Surrogate-model predictions for known or invented materials:

W(110)/valentinite-structured Sb2O3(100) was studied in ML-r²SCAN+rVV10 with HSE06 band edges, where its Ec − EF at the interface equals 1.22 eV.